Within ML-r²SCAN+rVV10, bcc Mo(110) deposited on tetragonal BaTiO3(100) (remark: this method failed a lab check) is found to have a work of separation of 2.38 J/m².

crystalline Ir3Al on amorphous HfSiO4 with 4.5 O/nm² between them was studied in ML-r2SCAN (remark: a learned potential made the glass), where its unrelaxed work of separation equals 1.64 J/m².

The (1 1 0) surface plane of AgO6SiTe (No. 15) (from the bulk band edges) was studied in ML-r2SCAN, where its ionization energy equals 7.24 eV.

monoclinic As2Te3(100) covered by rutile IrO2(110) was studied in ML-r²SCAN+rVV10 with HSE06 band edges (remark: this method failed a lab check), where its electron barrier equals 0.28 eV.

Al incorporated on the Sn sublattice in O4SnTi (No. 8) was studied in ML-r²SCAN with HSE06 band edges (remark: further charges may be stable), where its transition level above valence band (0/-1) equals 0.71 eV.

Within ML-r2SCAN, Be2Cd3O5 (No. 29) is found to have a bulk modulus of 143 GPa.

1L-HfSe2 contacted by Os(0001) was studied in ML-r²SCAN+rVV10, where its unrelaxed work of separation equals 1.22 J/m².

Within ML-r²SCAN+rVV10, amorphous Ag13Sb10Ge4Te73 (remark: a learned potential made the glass) is found to have a formation energy of 0.07 eV/atom.

A dilute Si impurity in fcc Pt was studied in ML-r2SCAN, where its heat of solution from its element equals -1.40 eV.

Within ML-r²SCAN+rVV10, bilayer AsI3 (remark: this method failed a lab check) is found to have a work of separation of 0.209 J/m².

Within ML-r2SCAN, a-SiO2/a-HfO2 (oxide layer: 75% Ga + 25% Zr) (remark: a learned potential made the glass; this method failed a lab check; the HfO2 is largely crystalline) is found to have a threshold shift of 0.078 V.

Within ML-PBEsol + SOC, WCu3 (Cmmm) is found to have a phonon-limited resistivity at 300 K of 7.7 μΩ cm.

Within ML-r2SCAN, SrY2O4 (Pnma) is found to have a mean lattice thermal conductivity with one isotope of each element at 300 K by the Boltzmann equation in r2SCAN of 4.3 W/(m K).

the YCu2/Si(111) contact, with Zr segregation was studied in ML-r²SCAN with HSE06 band edges (remark: this method failed a lab check), where its electron barrier equals 0.27 eV.

Within ML-r²SCAN with HSE06 band edges, VNi3 on GaN(000-1) (remark: this method failed a lab check) is found to have an electron barrier of 1.00 eV.

A dilute W impurity in Bi (No. 166) was studied in ML-r²SCAN+rVV10, where its heat of solution from its element equals 3.96 eV.

As3Bi4C2Te6 (No. 12) was studied in ML-PBEsol, where its predicted band gap equals 0.00 eV.

Within ML-r2SCAN, Ba2In2Se5 (No. 61) (remark: without LO-TO splitting) is found to have a highest zone-center phonon frequency of 241 cm-1.

Cu2GeMnSe4 (No. 121) was studied in ML-r2SCAN, where its bulk modulus equals 65 GPa.

Pnma SrZnO2(001) on P-3m1 Pr2O3(0001), fit 2 was studied in ML-r²SCAN+rVV10 (remark: this method failed a lab check), where its work of separation equals 1.61 J/m².

Ge42Si34Se24 glass was studied in ML-r²SCAN+rVV10 (remark: a learned potential made the glass), where its Young's modulus equals 70 GPa.

Within ML-r2SCAN, CaGa2Mg2N4 (No. 8) is found to have a hole mass of 1.54 m_e.

The (2 0 1) surface plane of BaHf3N4 (No. 65) was studied in ML-r2SCAN, where its surface energy equals 0.88 J/m2.

Within ML-r2SCAN, NbRh5Sr7Ti11 (No. 194) is found to have a shear modulus of 22.7 GPa.

BaCdSc2S5 (Cmc21) was studied in ML-r2SCAN, where its predicted band gap equals 1.67 eV.

IrPt3 (No. 129) was studied in ML-PBEsol, where its phonon-limited resistivity at 300 K equals 12.5 μΩ cm.

Within ML-r²SCAN and r²SCAN+rVV10, CdS3Sb2Te2Zn (No. 8) is found to have an electronic permittivity of 11.3.

Within ML-r²SCAN with hybrid band edges, the Ti0.1Sn0.9O2/SiGe3 interface (remark: a learned potential made the glass; this method failed a lab check) is found to have an electron barrier of -0.77 eV.

Within ML-r2SCAN, BrCa2DyO9Sc2W (No. 2) (remark: without LO-TO splitting) is found to have a highest zone-center phonon frequency of 819 cm-1.

Within ML-HSE06, F2KNbO2 (No. 40) is found to have an electronic permittivity of 2.94.

Within ML-r²SCAN+rVV10, MoNb2O7 (No. 14) is found to have a plasma frequency of 1.06 eV.

CuMgSb (No. 216) was studied in ML-r²SCAN+rVV10, where its predicted band gap equals 0.00 eV.